Surrogate-model predictions

At the ML-estimated HSE06 level, a nearest-neighbor pair of an In atom occupying a C site and a H atom occupying a Si site in 4H-SiC in P63mc shows a binding energy of the neutral pair of 4.83 eV. At the estimated r2SCAN level, the +1 state of P_int in hexagonal La2O3 shows a diffusion barrier of 1.28 eV. According to ML-predicted HSE06, Cl on Se's site next to interstitial Ni in zinc-blende ZnSe has a Fermi-level-dependent binding energy at the conduction band's bottom of 0.17 eV. At the ML-estimated HSE06 level, the nearest-neighbour configuration of the K interstitial and the V_O defect in alpha-quartz SiO2 in P3221 shows a binding energy for E_F pinned at the valence band's top of -1.18 eV. According to surrogate HSE06, Ge occupying one Si site in the first coordination shell of a single Hf interstitial in HfSiO4 in I41/amd has a reaction energy gain for Ge_Si(0) + Hf_i(+4) → Ge_Si–Hf_i(+4) of 0.31 eV. At the ML-HSE06 level, the 1NN complex of F at an interstitial site with Nb substituting for Hf in monoclinic HfO2 (remark: shallow levels aren't counted) shows a thermodynamic 0/-1 level above the valence band of 3.97 eV. At the surrogate HSE06 level, a single Nb atom replacing Zr and the Be_i defect on neighbouring sites in monoclinic ZrO2 (remark: shallow levels aren't counted) shows a +1/-1 ionization level above the VBM of 4.6 eV. According to ML-r2SCAN, the interstitial Fe atom in the +1 charge state in α-Al2O3 has a migration energy of 2.66 eV. According to estimated HSE06, the Mo_Ti–V_Ti complex carrying total charge -2 in TiO2 in I41/amd (anatase) has a migration barrier of 2.77 eV. According to ML-predicted r2SCAN, the interstitial N atom [-3] in LaAlO3 (rhombohedral) has a kinetic barrier to long-range diffusion of 1.71 eV. According to estimated HSE06, Ag on Si's site next to C on Si's site in SiGe, ordered as zinc blende (the real alloy is random) has a binding energy when E_F lies at the conduction band's bottom of 0.34 eV. According to ML-predicted HSE06, N on Si's site next to interstitial Be in diamond cubic Si in Fd-3m has a binding energy (positive if they attract) (between neutral defects) of 1.74 eV.